Predictions of a model fitted to DFT for known or invented materials.

With ML-DFT (r2SCAN), we obtain for Ba2MnTe3 (Pnma) a compression modulus of 31 GPa.